# Values estimated by a neural network for materials that may not exist (not first-principles results)

monoclinic SnHf3O8 (space group #3), migration of the O vacancy, ion charge: -2, path: the easiest; ML-HSE06 on a learned potential's paths; E_m 1.1 eV
tetragonal Zn4GdLa5 (space group #123), La(i) diffusion, path: the easiest; ML-r2SCAN on a learned potential's paths; E_m 0.3 eV
triclinic Mo6CaLi2Se8 (space group #1), migration of the Li vacancy, ion charge: 1, path: the easiest; ML-HSE06 on a learned potential's paths; E_m 0.6 eV
tetragonal HgCuCs2Cl6 (space group #139), migration of the Cl vacancy, ion charge: -1, path: the easiest; ML-r2SCAN+U+rVV10 on a learned potential's paths; E_m 0.5 eV